Machine-learned estimates follow: all values approximate what the named method would give, and none is a calculation or measurement. Some random noise has been added.

Note on the S_i defect sitting between the a-ErLaO₃ film and the Si(001) surface (remark: an idealized interface; a learned potential made the glass): interfacial dopant segregation energy with surrogate DFT (r2SCAN) is about -2.0 eV.
Property: interfacial segregation energy (energy at the preferred interface site, taking the semiconductor interior as zero); system: substitutional Bi sitting between the a-ScTaO₄ film and the Si(001) surface (remark: an idealized interface; a learned potential made the glass); surrogate DFT (r2SCAN) value: -0.77 eV.
In this work, the segregation energy (best interface site versus semiconductor bulk, negative values favour pile-up) for Pt on Ge(111) with one Pd atom in an interstitial position at the interface (remark: an idealized interface) at the surrogate DFT (r2SCAN) level is -1.4 eV.
In the case of the a-Al₀.₆Si₀.₄O₁.₇/Si(001) heterointerface hosting Zn substituting for Si (remark: an idealized interface; a learned potential made the glass), the interfacial segregation energy from surrogate DFT (r2SCAN) is -0.2 eV.
Within the surrogate DFT (r2SCAN) approximation, the bulk-to-interface segregation energy for one N atom in place of a host Si atom at the junction of La₂Ni₃ and Si(001) (remark: an idealized interface) takes the value -2.7 eV.
This section concerns Ge substituting for Si at the Ga/Si(001) interface (remark: an idealized interface), whose interface segregation energy (lowest-energy interface site minus semiconductor bulk site) in surrogate DFT (r2SCAN) is about -0.16 eV.
The surrogate DFT (r2SCAN) best-site segregation energy (interface minus semiconductor interior) for an extra Co atom between lattice sites placed at the a-In₀.₈Nb₀.₂O₁.₇-on-Si(001) interface (remark: an idealized interface; a learned potential made the glass) is about -0.5 eV.
According to surrogate DFT (r2SCAN), the bulk-to-interface transfer energy (dopant energy at the best interface site minus that in the semiconductor) for a substitutional Ga atom at the buried interface of HfRh-covered Si(111) (remark: an idealized interface) equals -0.8 eV.
Applied to a substitutional Ga atom placed at the Ni₂Ge-on-Ge(001) interface (remark: an idealized interface), surrogate DFT (r2SCAN) gives the interface segregation energy (lowest-energy interface site minus semiconductor bulk site) as about -0.4 eV.
Turning to an interface between TiC (rock salt) and Si(111) containing an extra Li atom between lattice sites (remark: an idealized interface), the surrogate DFT (r2SCAN) segregation energy (best interface site versus semiconductor bulk, negative values favour pile-up) amounts to about -0.7 eV.
Estimated best-site segregation energy for Ga substituting for Si placed at the TiNi₂Ga-on-Si(111) interface (remark: an idealized interface) (surrogate DFT (r2SCAN)): -1.24 eV.
What does surrogate DFT (r2SCAN) give for the interfacial dopant segregation energy of Mg on a host lattice site at the interface of Si(111) with an overlayer of Yb (remark: an idealized interface)? -1.8 eV.
